Estimates for ideal, clean interfaces

At the estimated r2SCAN+rVV10 level, V3Ge (111) [Pm-3n] on a SrZnO2 (001) [Pnma] substrate (remark: this method failed a lab check: work of separation) shows a work of separation W_sep of 2.5 J/m².
At the estimated r2SCAN+rVV10 level, YMg (110) [Pm-3m] on a GdNbO4 (010) [C2/c] substrate (remark: this method failed a lab check: work of separation) shows a work of separation W_sep of 1.6 J/m².
At the estimated r2SCAN+rVV10 level, I-4 Ni3P(110) on Pm-3m SrZrO3(100) (remark: this method failed a lab check: work of separation) shows a work of separation W_sep of 1.5 J/m².
At the estimated r2SCAN+rVV10 level, Fm-3m HfN(100) on R-3m Y2C(10-14) shows a work of separation W_sep of 2.1 J/m².
At the estimated r2SCAN+rVV10 level, Fm-3m Ag(100) on I4/mmm TaNi2(001) shows a work of separation W_sep of 2.9 J/m².
At the estimated r2SCAN+rVV10 level, Ir(111) on ZrSi(111) (FeB structure) (remark: this method has passed no lab check, and failed one on pairs that react) shows a work of separation W_sep of 4.3 J/m².
At the estimated r2SCAN+rVV10 level, TaNi3 (010) [Pmmn] on a B6As (10-11) [R-3m] substrate (remark: this method failed a lab check: work of separation) shows a work of separation W_sep of 4.3 J/m².
At the estimated r2SCAN+rVV10 level, Rb2PbCl6 (110) [Fm-3m] on a SnSe (111) [Cmcm] substrate shows a work of separation W_sep of 0.4 J/m².
According to estimated r2SCAN+rVV10, Pm-3m CsBr(110) on P21 Te2O5(001) has a work of separation W_sep of 0.4 J/m².
According to estimated r2SCAN+rVV10, CrB4 (001) [Pnnm] on a BaSiO3 (001) [P2_12_12_1] substrate (remark: this method failed a lab check: work of separation) has a work of separation W_sep of 1.4 J/m².
At the estimated r2SCAN+rVV10 level, Y4C5 (010) [Pbam] on a TiO2 (101) [I4_1/amd] substrate (remark: this method failed a lab check: work of separation) shows a work of separation W_sep of 2.3 J/m².
According to estimated r2SCAN+rVV10, P6/mmm CoSn(10-10) on Fm-3m CdO(100) (remark: this method failed a lab check: work of separation) has a work of separation W_sep of 1.4 J/m².
At the estimated r2SCAN+rVV10 level, ZrSi2 (001) [Cmcm] on a MoO2 (101) [P4_2/mnm] substrate shows a work of separation W_sep of 2.5 J/m².
At the estimated r2SCAN+rVV10 level, P42/mnm CoGa3(100) on Pm-3m TiRe(100) shows a work of separation W_sep of 4.3 J/m².
At the estimated r2SCAN+rVV10 level, a Pd (001)/GaN (11−20) stack (remark: this method failed its lab check) shows a work of separation W_sep of 2.3 J/m².
At the estimated r2SCAN+rVV10 level, Cmcm ZrGe2(001) on Fm-3m PtSn2(110) shows a work of separation W_sep of 1.5 J/m².
At the estimated r2SCAN+rVV10 level, ZrS (001) [P4/nmm] on a GaP (100) [F-43m] substrate (remark: this method failed a lab check: work of separation) shows a work of separation W_sep of 0.4 J/m².
According to estimated r2SCAN+rVV10, TaN (11-20) [P-62m] on a SrN6 (001) [Fddd] substrate (remark: this method failed a lab check: work of separation) has a work of separation W_sep of 0.6 J/m².
At the estimated r2SCAN+rVV10 level, P63/mmc Ru(10-11) on Fm-3m Pd(100) shows a work of separation W_sep of 4.7 J/m².
According to estimated r2SCAN+rVV10, Mo3Si (111) [Pm-3n] on a BAs (111)B [F-43m] substrate (remark: this method failed a lab check: work of separation) has a work of separation W_sep of 3.8 J/m².
According to estimated r2SCAN+rVV10, Im-3m Ta(110) on P4/mmm TiAl(110) has a work of separation W_sep of 4.1 J/m².
At the estimated r2SCAN+rVV10 level, Bi2Ir2O7 (100) [Fd-3m] on a WSi2 (001) [I4/mmm] substrate shows a work of separation W_sep of 2.8 J/m².
According to estimated r2SCAN+rVV10, HfN (100) [Fm-3m] on a LiO (10-12) [P6_3/mmc] substrate (remark: this method failed a lab check: work of separation) has a work of separation W_sep of 7.1 J/m².
According to estimated r2SCAN+rVV10, an Y (0001)/baddeleyite-structured HfO2 (−111) stack (remark: this method failed a lab check: a work of adhesion's change between two substrates) has a work of separation W_sep of 1.9 J/m².
According to estimated r2SCAN+rVV10, V3B4 (110) [Immm] on a VB (010) [Cmcm] substrate has a work of separation W_sep of 5.6 J/m².
At the estimated r2SCAN+rVV10 level, a Cu3Au (111)/corundum-structured In2O3 (11−20) stack (remark: this method failed a lab check: a work of adhesion's change between two substrates) shows a work of separation W_sep of 1.3 J/m².
According to estimated r2SCAN+rVV10, Ag (100) [Fm-3m] on a Cr (110) [Im-3m] substrate has a work of separation W_sep of 3 J/m².
At the estimated r2SCAN+rVV10 level, CdTe (111)A [F-43m] on a CsN3 (110) [I4/mcm] substrate shows a work of separation W_sep of 0.1 J/m².
At the estimated r2SCAN+rVV10 level, Cu (111) [Fm-3m] on a Mo2N (001) [I4_1/amd] substrate shows a work of separation W_sep of 3 J/m².
According to estimated r2SCAN+rVV10, YGa2 (10-11) [P6/mmm] on a NiAl (110) [Pm-3m] substrate has a work of separation W_sep of 2.5 J/m².
At the estimated r2SCAN+rVV10 level, Pt (110) [Fm-3m] on a ScPt (111) [Pm-3m] substrate shows a work of separation W_sep of 5.2 J/m².
At the estimated r2SCAN+rVV10 level, Sc2Si2O7 (010) [C2/m] on a BaCl2 (100) [Pnma] substrate shows a work of separation W_sep of 0.7 J/m².